Rough figures, taken from calculations and perturbed at random.

Approximate HSE06 puts the solute energy difference (germanium interior minus silicon interior) for N in place of Ge or Si at the interface of Ge on Si(110) (1.59×10¹⁴ per cm²) (remark: another sort of site lies lower) at 0.4 eV.
Question: For substitutional Sn on the Al, Ga or In site at the In$_{0.5}$Al$_{0.5}$P/In$_{0.5}$Ga$_{0.5}$P(001) heterointerface (1.55×10¹⁴ per cm²), what is the E(dopant in In$_{0.5}$Al$_{0.5}$P) − E(dopant in In$_{0.5}$Ga$_{0.5}$P) in approximate r²SCAN? Answer: 0.0 eV.
Applied to the Na interstitial at the interface between Si$_{0.75}$Ge$_{0.25}$ and the Si(110) substrate (1.19×10¹⁴ per cm²) (remark: the alloy is an ordered stand-in), approximate HSE06 gives the partitioning energy (bulk Si$_{0.75}$Ge$_{0.25}$ minus bulk Si) as about -0.16 eV.
With exchange and correlation described by approximate r²SCAN, the E(dopant in Al$_{0.25}$Ga$_{0.75}$As) − E(dopant in GaAs) for interstitial Cu at the Al$_{0.25}$Ga$_{0.75}$As/GaAs(001) interface (1.56×10¹⁴ per cm²) is -0.08 eV.
Question: For substitutional Sc on the Al or In site at the In$_{0.5}$Al$_{0.5}$As/InP(001) heterointerface (1.43×10¹⁴ per cm²), what is the E(dopant in In$_{0.5}$Al$_{0.5}$As) − E(dopant in InP) in approximate HSE06? Answer: 0.0 eV.
If approximate r²SCAN is used for interstitial Cu at the In$_{0.5}$Ga$_{0.5}$As/InP(001) interface (1.43×10¹⁴ per cm²), the resulting E(dopant in In$_{0.5}$Ga$_{0.5}$As) − E(dopant in InP) is 0.0 eV.
Going by approximate r²SCAN, the solute energy difference (germanium interior minus silicon interior) for interstitial O at the Ge/Si(110) interface (1.59×10¹⁴ per cm²) should be 1.5 eV.
The predicted E(dopant in In$_{0.5}$Al$_{0.5}$As) − E(dopant in InP) for interstitial Cu at the In$_{0.5}$Al$_{0.5}$As/InP(001) interface (1.43×10¹⁴ per cm²), using approximate r²SCAN, is about 0.10 eV.
For the E(dopant in In$_{0.5}$Al$_{0.5}$As) − E(dopant in InP) for substitutional Fe on the Al or In site at the In$_{0.5}$Al$_{0.5}$As/InP(001) heterointerface (1.43×10¹⁴ per cm²), the approximate HSE06 value is about 0.20 eV.
